Machine-learning estimates, not calculations

Q: What does estimated hybrid DFT (HSE06) give for a pair made of interstitial oxygen and niobium at the aluminum position (O$_\text{i}$–Nb$_\text{Al}$) in corundum (Al$_{2}$O$_{3}$) (remark: shallow levels aren't counted)?
A: The transition level above valence band (-2/-3) is 7.88 eV.

Task: estimate the ML-predicted hybrid DFT (HSE06) result for a pair made of chlorine at an interstitial site and fluorine at the oxygen position (Cl$_\text{i}$–F$_\text{O}$) in β-Ga$_{2}$O$_{3}$ [C2/m] (remark: shallow levels aren't counted).
Answer: transition level above valence band (+2/+1) 2.27 eV